Machine-learning estimates, not calculations

oP10-CrB4(001)/tetragonal Ca4As2O(101) junction by ML-r²SCAN+rVV10 (remark: this method failed a lab check: work of separation) → separation work 1.8 J/m^2
α-Al(110)/pyrite CuS2(100) junction by ML-r²SCAN+rVV10 → separation work 1.62 J/m^2
I4/mmm Gd2BiO2(001) on I4/mmm Sr4As2O(001) by ML-r²SCAN+rVV10 (remark: this method failed a lab check: work of separation) → separation work 1.23 J/m^2